# Learned estimates of DFT results for possibly hypothetical materials (not first-principles results)

ML-r²SCAN run on Ce₂CuGa₃ (No. 156) finished: bare plasma frequency ωpl = 1.3 eV
ML-r²SCAN run on SrSe₂O₄(111) surface (No. 63) finished: ionization potential = 5.3 eV
ML-r²SCAN run on Ba₃CoBi₈O₁₆ (No. 111) (remark: without LO-TO splitting) finished: highest-frequency Γ mode without LO–TO splitting = 626 cm⁻¹
ML-r²SCAN+rVV10 run on Cs₂BaGa₆Au₆ (No. 5) finished: G-modulus = 16 GPa
ML-r²SCAN with HSE06's shift run on a-As₀.₄₂Se₀.₃S₀.₂₈ (remark: a learned potential made the glass; this method failed a lab check) finished: estimated Tauc optical gap = 1.7 eV
ML-r²SCAN, quasi-harmonic to first order run on Ba2Ca3PtF14 (I41/amd) finished: mean linear thermal expansion coefficient at 300 K from r2SCAN = 19 ppm/°C
ML-r²SCAN run on Hf3ZnAl2 (P4/mmm) finished: estimated energy gap = 0.0 eV
an ML model of the study of adsorption in HSE06+D4 (starting from r²SCAN's structures) run on In₃Te(110) surface (No. 229) finished: HSE06+D4 adsorption energy of oxygen = 0.8 eV
ML-r²SCAN run on amorphous SiO2/HfO2 with an oxide layer of 50% Mo and 50% Sn (remark: a learned potential made the glass; this method failed a lab check; the HfO2 is largely crystalline) finished: threshold voltage shift ΔVth = -0.17 V
ML-r²SCAN run on Mg3Ir2Si (Fd-3m) finished: bulk modulus = 134 GPa
ML-r²SCAN run on Ba₅Ag₃(110) surface (No. 140) finished: workfunction = 2.4 eV
ML-r²SCAN run on CaHfNbIr₂ (No. 156) finished: bare plasma frequency ωpl = 3.5 eV
ML-r²SCAN run on HfN (Pm-3m) finished: room-temperature resistivity = 27 μΩ-cm
ML-HSE06+SOC run on In0.6875Al0.3125As0.875P0.125/In0.4375Ga0.5625As on GaAs(001) (remark: this method failed a lab check) finished: conduction-band offset (In₀.₄₃₇₅Ga₀.₅₆₂₅As minus In₀.₆₈₇₅Al₀.₃₁₂₅As₀.₈₇₅P₀.₁₂₅) = -0.2 eV
ML-r²SCAN run on Ti₄MoIr₅ (No. 123) finished: bare plasma frequency ωpl = 5.3 eV
ML-r²SCAN+rVV10 with HSE06 band edges run on Rb₃ZrS₃ (No. 12), point defect Zrᵢ, defect formation energy minimized over growth conditions (remark: further charges may be stable) finished: defect formation energy E^f for a mid-gap Fermi level = 2.8 eV
ML-r²SCAN, quasi-harmonic to first order run on ZrTa₂Sn (No. 63) finished: mean linear thermal expansion coefficient at 300 K from r2SCAN = 7 ppm/°C
ML-r²SCAN+rVV10 run on a-Y₀.₅₂Ge₀.₃₆Zr₀.₁₂O₁.₇₄ (remark: a learned potential made the glass) finished: formation energy E_f = -3.1 eV atom⁻¹
ML-r²SCAN+rVV10 with HSE06 band edges run on monolayer BiOCl on Os(10-10) (remark: this method failed a lab check) finished: n-type barrier height = -0.2 eV
ML-r²SCAN with HSE06 band edges run on Ni₃Sn₄/diamond(111) contact (remark: this method failed a lab check) finished: n-type barrier height = 4.2 eV
ML-r²SCAN+rVV10 with HSE06 band edges run on orthorhombic perovskite-structured NaTaO₃(001) with a Co(0001) overlayer finished: n-type barrier height = 0.3 eV
ML-r²SCANh run on Sr8Pt7SnTe8O48 (P312) finished: estimated energy gap = 3.8 eV
ML-r²SCAN+rVV10 run on ilmenite-structured MgTiO₃(0001) with a Pb(001) overlayer (remark: this method failed a lab check) finished: work of separation = 0.5 J/m2
ML-r²SCAN+rVV10 run on Hf₅Ni₅Se₆S₉ (No. 15) finished: E_f = -1.2 eV atom⁻¹